Estimates, from a fitted model

Columns: ML-estimated stiffness coefficient C33 [GPa]; ML-estimated highest phonon frequency [cm⁻¹]; ML-estimated Young's modulus [GPa]; ML-estimated enthalpy of formation [eV per atom]; ML-estimated thermal conductivity [W/m·K]
AgInMnS4, 99 354 51 -0.61 1.09
VCO3, 165 1407 158 -1.98 8.4
TlMn3F7, 112 487 70 -2.74 1.56
tetragonal Cu1.9012Ag0.0588S (P43212, #96), 111 337 70 -0.26 0.81
RbNiCl0.6F2.4, 89 461 68 -2.39 2.54
Mg0.029Hf0.0287Zr0.0003Al0.942N, 345 806 289 -1.63 21.6
Fe2HoCAs2, 207 609 149 -0.51 4.66
P-31c NiGeWO6, 289 898 218 -1.89 4.42
Mg0.056Hf0.0538Zr0.0022Al0.888N, 332 837 270 -1.62 10.9
W2GaB2C, 477 900 369 -0.23 22.1
AsRu2, 318 297 203 -0.17 5.9
tetragonal C0.75O0.25Ho2PrSi2 (P4/mmm, #123), 168 526 139 -0.95 5.3
Ni2ErPr, 105 199 59 -0.34 19.8
Co2LuB2C, 327 1123 217 -0.49 24.0
LuGd2ClO4, 170 624 119 -3.65 2.84
P63/mmc RbNiC3, 97 1513 72 0.14 16.5